Neural-network predictions for possibly hypothetical materials (not first-principles results)

Calculations on Ba4As2O(001)/BF3(10-14) (R-3c), fit 2 with ML-r²SCAN+rVV10 (remark: this method failed a lab check) yield a work of separation of 0.61 J/m². With ML-r2SCAN meta-GGA, we obtain for a Sc4Ir7Al6(100) slab in Im-3m, cubic a surface energy of 2.04 J/m². With ML-r²SCAN+rVV10, we obtain for P63/mmc Mg(0001) on R-3c GaF3(01-12) (remark: this method failed a lab check) a work of separation of 1.72 J/m². Calculations on In0.6875Ga0.3125As/In0.1875Al0.6875Ga0.125As on InP(001) with ML-HSE06 + SOC (remark: this method failed a lab check) yield a hole barrier from the first layer into the second of 0.31 eV. With ML-r²SCAN+rVV10, we obtain for 1L-SnSe in contact with Ir(111) a unrelaxed work of separation of 1.81 J/m². Calculations on BaSrCa2Sb2O in I4mm with ML-HSE06 hybrid DFT yield an electronic permittivity of 7.33. With ML-r2SCAN meta-GGA, we obtain for Bi2S3 in P-421c, tetragonal an electronic permittivity of 11.5. Calculations on Hf5Si6Ge9O40 in P-6 with ML-GW (G0W0 from r²SCAN) yield an estimated band gap of 7.19 eV. With ML-r2SCAN meta-GGA, we obtain for Y4SiAg3 in P4/mmm, tetragonal a shear modulus of 31.4 GPa. Calculations on Cs3BN2 in Immm, orthorhombic with ML-r2SCAN meta-GGA yield an estimated band gap of 1.74 eV. Calculations on a ZrO2(110) slab in P42/mnm, tetragonal with an ML model of the study of adsorption in HSE06 (starting from r²SCAN's structures) yield an adsorption energy of F by HSE06 of 1.14 eV. Calculations on tin dissolved at low concentration in Co in P63/mmc, hexagonal with ML-r2SCAN meta-GGA yield a heat of solution from its element of 0.71 eV. With ML-r²SCAN+rVV10, we obtain for TaTe2(20-1)/RbDyO2(0001), fit 2 (remark: this method failed a lab check) a work of separation of 0.41 J/m². Calculations on Ag2ZnGeS4 in I-4 with ML-r²SCAN, quasi-harmonic to first order yield a mean linear thermal expansion at 300 K by r2SCAN of 7.4 10⁻⁶/K. With ML-r2SCAN meta-GGA, we obtain for Ac4La8Ge3As6O36 in P3221, trigonal an estimated band gap of 3.77 eV. Calculations on Na4MgAlAs3 in P21/c, monoclinic with ML-r2SCAN meta-GGA (remark: without LO-TO splitting) yield a top optical phonon of 373 cm⁻¹.